To the reader: each result here is what a machine-learned model estimates the named functional would give, not a calculation or measurement. Some random noise has been added.

The interstitial detachment energy (cost of moving the added interstitial far from the cluster, all species neutral) for an interstitial Zn atom added to the vacancy-dopant cluster Ge4V in Si, according to ML-predicted HSE06, is 4.8 eV.
[ML-predicted HSE06] The pair stabilization energy (energy saved by combining two neutral defects into a neutral complex) for Fe substituting for W and an added vanadium atom on top of the layer side by side in monolayer WSe2 is about 3.3 eV.
For ZrSiO4 containing an extra O atom between lattice sites and the Cl_O substitutional defect as nearest neighbours, we find the ML-predicted HSE06 pair binding energy (energy of the isolated neutral defects minus that of the neutral pair) to be about 2.7 eV.
In ML-predicted HSE06, the complex binding energy (sum of the two neutral formation energies minus that of the neutral pair) associated with an extra vanadium atom between lattice sites immediately neighbouring a substitutional Li atom in Si (Fd-3m) is 3.0 eV.
As for the S interstitial added to a vacancy whose nearest neighbours include two As in germanium (remark: all defects neutral), the incremental interstitial binding energy with ML-predicted HSE06 comes out at about 2.7 eV.
For In(101) on La-ended La2SiO5(010) (X1 oxyorthosilicate structure) with 1.1e15 atoms/cm² of N where the two meet (remark: not checked against measurements), ML-predicted r2SCAN gives the relaxed film-substrate work of separation as about 0.2 J/m².
In the ML-predicted HSE06 description of Si on the Zn sublattice and the Ta_In substitutional defect on neighbouring sites in InGaZnO4 (P2/m), the binding energy (cost of moving the two defects far apart, all species neutral) is about -1.11 eV.
Property: defect binding energy (pair and separate parts all uncharged, positive means bound); system: the nearest-neighbour pair of H at an interstitial site and O on the Ge sublattice in Ge; ML-predicted HSE06 value: 2.04 eV.
Result for the In(101)-on-Al-ended γ-LiAlO2-type LiAlO2(101) interface carrying P at a dose of 6.0e14 cm^-2 (remark: this method failed a lab check: a work of adhesion's change between two substrates), ML-predicted r2SCAN+rVV10 level, interfacial work of separation: 1.3 J/m2.
Estimated interfacial dopant segregation energy for W at an interstitial site at the interface that Si(001) forms with amorphous Si0.9Ge0.1O2 (remark: an idealized interface; a learned potential made the glass) (ML-predicted r2SCAN): 0.10 eV.
For an interface between CaAl2 (relaxed from COD 1010450) and Si(111) containing interstitial Cr (remark: an idealized interface), the ML-predicted r2SCAN interfacial segregation energy (energy at the preferred interface site, taking the semiconductor interior as zero) is about -0.9 eV.
In ML-predicted r2SCAN, the segregation energy associated with the Mo3Ge/Si(110) interface with the Sn_Si substitutional defect (remark: an idealized interface) is -0.67 eV.
